Neural-network predictions for known or invented materials (not calculations)

According to ML-r²SCAN+rVV10, amorphous Si15Te56Se20S9 (remark: a learned potential made the glass) has a Young's modulus of 16 GPa.
According to ML-r²SCAN+rVV10, Cu(001) on LiCl(110) (rock salt structure) (remark: this method failed a lab check) has a separation work of 0.6 J/m2.
According to ML-r2SCAN, a neutral Mg vacancy in Sc3Mg2Ga9 (Immm) (Mg-rich) has a formation energy E_f of 0.5 eV.
At the ML-RPBE level, the (12-1) surface of CrCoB8 (P2/m) shows an OOH adsorption energy (RPBE) of 2.9 eV.
According to ML-r2SCAN, Si6ZnGa5 (Cmmm) has a shear modulus μ of 37 GPa.
At the ML-r²SCAN+rVV10 level, amorphous Hf42Co34Zr24 oxide (remark: a learned potential made the glass) shows a Young's modulus of 132 GPa.
At the ML-HSE06 + SOC level, In0.5Ga0.5As0.9375Sb0.0625/ZnMgTe (31.25% Zn) grown on GaSb(110) (remark: this method failed a lab check) shows a valence-band edge of In0.5Ga0.5As0.9375Sb0.0625 above that of Zn0.3125Mg0.6875Te of 0.7 eV.
According to ML-r2SCAN, a-Si0.55La0.26Zr0.19O0.239N1.088 (remark: a learned potential made the glass) has a total dielectric constant (electronic + ionic) of 18.